Within ML-r²SCAN, the (601) face of magnesium zirconium lead oxide Mg2Zr2PbO7 (Pmma) is found to have an ionization potential (IP) of 5.61 eV.